* Au3 K1 La9 Pa3 S23 (010) surface [#8], from the bulk band edges: ML-r²SCAN+rVV10 VBM depth below vacuum 5.16 eV